Estimated by a model fitted to DFT

Compound, Space group, System, Functional, Result
CaF2, Fm-3m, "interstitially diffusing Cr [+3], fluorite-type", ML-r2SCAN, migration barrier 2.39 eV
SiC, F-43m, "Cd migration by the interstitial mechanism, 3C, charge 0", ML-predicted r2SCAN, rate-limiting migration barrier 1.4 eV